Estimates, from a fitted model

compound | ML-estimated formation enthalpy per atom [eV per atom]
ZnBi2 -0.02
Mg2MnSn (space group Fm-3m) -0.18
SmOF -4.18
SrPt3 -0.58
Ca5Cu3 -0.12
Eu3MnH8 -0.62
AgSe -0.10
Sr5DySi4 -0.55
Mn4As3 -0.32
Co2CrZn -0.03
TbBrO -3.27
AlCO3 -2.39
Cs2Ag4Fe2O5 -0.99
RbMnCl3 -1.93
SnGePd2 -0.51
RbHgBr3 (space group Pnma) -1.19
Fe3BrO4 -1.50
K2Pr4Hf4TeO18 -3.32
CoHClO -1.14
Zn2S (space group P63/mmc) -0.53
Ca5P4 -1.29
CaNdInPt3 -0.94
Y2Sn2As2W -0.75
Cd2Ge 0.01